Rough figures, taken from calculations and perturbed at random

Calculations on Mg substituting for Hf next to a vacancy on the O site in HfZrO4 in Pc (an ordered alloy) with approximate HSE06 yield a ε(0/-1) measured down from the conduction band edge of 1.11 eV.
With approximate HSE06, we obtain for the first-neighbour pair formed by Y at a site normally held by Hf and a single Cu interstitial in monoclinic HfO2 a ε(+1/0) − E_V of 2.48 eV.
Calculations on Bi in place of one Si atom paired with interstitial F in diamond cubic Si with approximate HSE06 yield a complex binding energy with E_F at mid-gap of 0.49 eV.
Calculations on the nearest-neighbour configuration of substitutional Zn on the Ga site and an extra Li atom between lattice sites in beta-Ga2O3 in C2/m with approximate HSE06 yield a complex binding energy for total charge +2 of 0.3 eV.